Estimates from a network trained on simulations for materials that may not exist.

ML-r²SCAN predicts that Cu16Be3Al2 (Fm-3m, no. 225) has a Drude plasma frequency of 7.32 eV.
an ML model of the study of adsorption in HSE06 (starting from r2SCAN+rVV10's structures) predicts that the (103) surface of TbNi2GeP (I4mm) has a ΔE_O* (HSE06) of -0.66 eV.
ML-r2SCAN+rVV10 with HSE06 band edges gives I4/mmm MoSi2(001) on F-43m InAs(110) (remark: this method failed a lab check) an electron barrier height of -0.40 eV.
ML-r2SCAN+rVV10 predicts that hexagonal BaAg5(10-10) covered by rhombohedral PtCoO2(01-12) (remark: this method failed a lab check) has a separation work of 1.88 J m-2.